Machine-learning estimates for real and hypothetical materials:

ML-r2SCAN+rVV10 run on Im-3m Na(100) on Fm-3m Co2FeAl(111) (remark: this method failed a lab check) finished: work of separation per unit area = 1.44 J m⁻²
ML-r2SCAN run on ordered Sr₀.₅Ca₀.₅Pd in No. 123 finished: E_form = -0.60 eV atom⁻¹
ML-HSE06 run on NaAsF₆ in No. 121, As-site Si (Si_As) (remark: further charges may be stable) finished: E(0/-) - E_VBM = 2.63 eV
ML-r2SCAN run on CrLa₂O₆ in No. 15 (remark: without LO-TO splitting) finished: highest optical phonon frequency at Γ = 934 1/cm
ML-r2SCAN run on HfTiC in No. 156 finished: plasma energy = 3.47 eV
ML-r2SCAN with HSE06's shift run on glassy 49.6Ta₂O₅–42.5ZrO₂–7.9Al₂O₃ (mol%) (remark: a learned potential made the glass; this method failed a lab check) finished: predicted optical band gap Eg from the Tauc plot = 4.78 eV
ML-r2SCAN run on RuFe₅Mn₂ScZr in No. 2 finished: modulus of rigidity = 70 GPa
ML-r2SCAN run on LaSi on diamond(111) finished: interfacial energy γ = 3.02 J m⁻²
ML-HSE06 with spin–orbit coupling run on GaN/In0.0625Al0.9375N on ZnO(10−10) (remark: this method failed a lab check) finished: conduction band offset of In₀.₀₆₂₅Al₀.₉₃₇₅N with respect to GaN = 0.82 eV
ML-r2SCAN+rVV10 run on KSnZn4As4 in P4/mmm, (001) surface finished: surface formation energy = 0.36 J m⁻²
ML-r2SCAN run on Nb₅PbSe₈ in No. 12, neutral Se monovacancy (V_Se), selenium-rich environment finished: defect formation energy = 3.16 eV
ML-r2SCAN+rVV10 on a learned potential's paths run on SnGa₂CdAs₄ in No. 121, diffusion of interstitial As, path: the easiest finished: migration energy = 0.52 eV
ML-RPBE run on (111) L12 Ni₃Si surface finished: ΔE_CO* (RPBE) = -1.64 eV
ML-HSE06 run on Ba10Hf2AlZn14 in C2/c finished: predicted Eg = 0.00 eV
ML-HSE06 run on Ra2PrTaO6 in R-3 finished: ε∞ = 4.14
ML-r2SCAN+rVV10 with HSE06 band edges run on Immm Ti3B4(001) on P-3m1 Ge2Sb2Te5(0001) (remark: this method failed a lab check) finished: n-type SBH = -0.08 eV